Rough figures, taken from calculations and perturbed at random

According to approximate HSE06, the As-on-N substitution directly beside a single Be interstitial in wurtzite GaN has a binding energy of the +2 complex of -0.07 eV.
According to approximate HSE06, a single Te atom replacing As next to an interstitial H atom in zinc-blende GaAs (space group F-43m) has a binding energy of the pair in charge state 0 of 0.71 eV.
According to approximate HSE06, a complex of indium at a hafnium site and a hydrogen atom at an interstitial site in monoclinic HfO2 (space group P21/c) has a neutral-state association energy of 5.62 eV.
According to approximate HSE06, the As_B-As_B pair in zinc-blende BAs has an energy lowering upon pairing, As_B(+1) + As_B(+2) → As_B–As_B(+3) of -1.1 eV.